Compound; Symmetry; Theory; Imaginary part of the dielectric constant due to interband transitions at 1.25 eV
tetragonal HfPt2In7; I4/mmm, no. 139; ML-r2SCAN meta-GGA; 26.1
hexagonal TiPd3Al2; P6/mmm, no. 191; ML-r2SCAN meta-GGA; 25.4
orthorhombic Zr5Mo6Ga; Immm, no. 71; ML-r2SCAN meta-GGA; 41.9
monoclinic Pd2Au2Al; C2/m, no. 12; ML-r2SCAN meta-GGA; 15.4
orthorhombic Cu2RhAg2; Cmmm, no. 65; ML-r2SCAN meta-GGA; 31.1
tetragonal Sc5Cu4Sn; P4/mmm, no. 123; ML-r2SCAN meta-GGA; 15.0
monoclinic Mn2Ni5Zn2; C2/m, no. 12; ML-r2SCAN meta-GGA; 34.2
MnCu2Au2; C2/m; ML-r2SCAN meta-GGA; 15.0
tetragonal Ta4CoNi; P4/mcc, no. 124; ML-r2SCAN meta-GGA; 39.5
orthorhombic Ca3In3Co15Sn2Pt4; Pmm2, no. 25; ML-r2SCAN meta-GGA; 31.4
cubic VSc3; Fm-3m, no. 225; ML-r2SCAN meta-GGA; 21.4
RuZn7Ga4; P-3m1; ML-r2SCAN meta-GGA; 36.2
hexagonal HfCoY; P63mc, no. 186; ML-r2SCAN meta-GGA; 26.0
tetragonal Sc2Mg3Mo; P4/mmm, no. 123; ML-r2SCAN meta-GGA; 32.1
orthorhombic NRhGe; Pnma, no. 62; ML-r2SCAN meta-GGA; 18.5
Cr6Rh2Ga; Immm; ML-r2SCAN meta-GGA; 33.7
orthorhombic Na2IrB; Immm, no. 71; ML-r2SCAN meta-GGA; 7.4
Al3MoPd2Rh4; P-3m1; ML-r2SCAN meta-GGA; 36.2
Au2AgIn; I-4m2; ML-r2SCAN meta-GGA; 25.7
orthorhombic Mg12PdIn3; Pmmm, no. 47; ML-r2SCAN meta-GGA; 47.6
tetragonal La4Pd2N; I4/mmm, no. 139; ML-r2SCAN meta-GGA; 16.5
tetragonal Mg3Ir2Ag; P4/mmm, no. 123; ML-r2SCAN meta-GGA; 30.9
tetragonal Sr2MgIn8; P4/mmm, no. 123; ML-r2SCAN meta-GGA; 38.4
hexagonal Gd2Cu2I; P63/mmc, no. 194; ML-r2SCAN meta-GGA; 19.8